Approximate values from a learned model (not first-principles results):

1. BaCu2Ag5BPd9 (P2/m): ML-r2SCAN average linear thermal expansivity at T = 300 K 14.7 ppm/K
2. Pd6ZnAl (P4/mmm): ML-r2SCAN+D4 G-modulus 43.3 GPa